Estimates for ideal, clean interfaces

Li (110) deposited on Ta-ended Ta2N (10−11) by ML-estimated r2SCAN+rVV10 (remark: this method has passed no lab check, and failed one on pairs that react) => work of separation 2.6 J/m²
Fm-3m ScSb(100) on I4/mmm SrGa4(101) by ML-estimated r2SCAN+rVV10 => work of separation 1 J/m²
orthorhombic Cs2S3 (110)/monoclinic As2Te3 (100) by ML-estimated r2SCAN+rVV10 => work of separation 0.2 J/m²
cubic ZrO2 (110)/trigonal SrZn2P2 (0001) by ML-estimated r2SCAN+rVV10 => work of separation 1.2 J/m²
orthorhombic Na2PtO2 (001)/tetragonal ZrO2 (100) by ML-estimated r2SCAN+rVV10 => work of separation 1 J/m²
orthorhombic ScAlN2 (100) [wurtzite (11-20)]/tetragonal InGaSb2 (100) [zincblende (110)] by ML-estimated r2SCAN+rVV10 => work of separation 0.7 J/m²
cubic Nb3Ge (100)/cubic Nb3Al2C (100) by ML-estimated r2SCAN+rVV10 => work of separation 4.5 J/m²
tetragonal Pd4S (001)/tetragonal Zr9S2 (001) by ML-estimated r2SCAN+rVV10 => work of separation 5.3 J/m²